Values estimated by a neural network for possibly hypothetical materials (not first-principles results).

At the ML-r²SCAN level, Y2Fe15Co2 [R-3m] shows an E_coh (SOC) of 4.57 eV per atom.
At the ML-r2SCAN+rVV10 level, SiSeSF12 [Pm] shows a total magnetic moment per atom of 0.000 Bohr magnetons per atom.
According to ML-r2SCAN+U, a MgZnCoF6(10-12) slab [P-31c] has a predicted Eg,surf of 3.64 eV.
According to ML-r²SCAN, Ba6Ge5N [R-3c] has a stiffness matrix element C44 of 22.1 GPa.